Estimated by a model fitted to DFT

With ML-r²SCAN+rVV10, we obtain for cubic SrTiO3(110) with a cubic YIr2(110) overlayer (remark: this method failed a lab check: work of separation) a work of separation of 1.9 J/m².

Calculations on hexagonal Ni3N(0001) with a hexagonal SrPd5(10-10) overlayer with ML-r²SCAN+rVV10 yield a work of separation of 3.8 J/m².

With ML-r²SCAN+rVV10, we obtain for cubic SrPd2(110) with a CrB-type TaB(001) overlayer a work of separation of 3.51 J/m².

Calculations on hexagonal SrPd5(10-10) with a hexagonal LaZn5(11-21) overlayer with ML-r²SCAN+rVV10 yield a work of separation of 3.75 J/m².

Calculations on cubic Rb2Te(111) with a hexagonal Mg(0001) overlayer with ML-r²SCAN+rVV10 (remark: this method failed a lab check: work of separation) yield a work of separation of 0.31 J/m².

Calculations on tetragonal Zr2Ni(110) with a hexagonal Zr3Al3C5(0001) overlayer with ML-r²SCAN+rVV10 yield a work of separation of 3.21 J/m².

Calculations on tetragonal ZnGa2Te4(100) with a tetragonal AlInAs2(001) [zincblende (100)] overlayer with ML-r²SCAN+rVV10 yield a work of separation of 0.43 J/m².

Calculations on Fm-3m Rh(100) on Fm-3m Pd(100) with ML-r²SCAN+rVV10 yield a work of separation of 5.11 J/m².

With ML-r²SCAN+rVV10, we obtain for P-62m TaN(10-11) on Pnma TlF3(010) (remark: this method failed a lab check: work of separation) a work of separation of 4.64 J/m².

Calculations on orthorhombic SrGd2O4(001) with a TiSi2(010) (Cmcm) overlayer with ML-r²SCAN+rVV10 (remark: this method failed a lab check: work of separation) yield a work of separation of 2.22 J/m².

Calculations on SiO2(001) (P41212) with a rhombohedral NaHoS2(10-14) overlayer with ML-r²SCAN+rVV10 yield a work of separation of 1.21 J/m².

Calculations on Pm-3m TbZn(100) on Pca21 CoAsS(010) with ML-r²SCAN+rVV10 (remark: this method failed a lab check: work of separation) yield a work of separation of 3 J/m².

Calculations on pyrochlore Ca2Ta2O7(100) with a tetragonal ZrSiS(001) overlayer with ML-r²SCAN+rVV10 (remark: this method failed a lab check: work of separation) yield a work of separation of 0.85 J/m².

Calculations on hexagonal Ta2AlC(0001) with an orthorhombic Cu3Sn(100) overlayer with ML-r²SCAN+rVV10 yield a work of separation of 3.78 J/m².

With ML-r²SCAN+rVV10, we obtain for the Pb(111)/OsB2(210) (ruthenium diboride type) interface (remark: this method has passed no lab check, and failed one on pairs that react) a work of separation of 1.53 J/m².

Calculations on Sr(111) on SrHfO3(001) (orthorhombic perovskite structure) with ML-r²SCAN+rVV10 (remark: this method failed a lab check: a work of adhesion's change between two substrates) yield a work of separation of 0.92 J/m².

With ML-r²SCAN+rVV10, we obtain for the Mg(0001)/TaN(10−10) (tungsten carbide structure) interface (remark: this method has passed no lab check, and failed one on pairs that react) a work of separation of 1.89 J/m².

With ML-r²SCAN+rVV10, we obtain for Fm-3m Co(100) on Pm-3m BaMoO3(100) a work of separation of 2.77 J/m².

With ML-r²SCAN+rVV10, we obtain for cubic YN(100) with a cubic SrF2(110) overlayer a work of separation of 0.56 J/m².

With ML-r²SCAN+rVV10, we obtain for cubic LaPd3(111) with a fcc Cu(111) overlayer a work of separation of 2.79 J/m².

With ML-r²SCAN+rVV10, we obtain for P63/mmc V2AlC(10-10) on P-3m1 SrMg2As2(10-11) (remark: this method failed a lab check: work of separation) a work of separation of 1.04 J/m².

With ML-r²SCAN+rVV10, we obtain for L10 MnPt(101) with a fluorite-type NiSi2(110) overlayer a work of separation of 3.21 J/m².

With ML-r²SCAN+rVV10, we obtain for the V(110)/LiNbO3(11−20) (lithium niobate type) interface (remark: this method failed a lab check: a work of adhesion's change between two substrates) a work of separation of 2.99 J/m².

With ML-r²SCAN+rVV10, we obtain for I4/mcm Nb5Si3(101) on I4/mmm Sr4P2O(101) (remark: this method failed a lab check: work of separation) a work of separation of 1.59 J/m².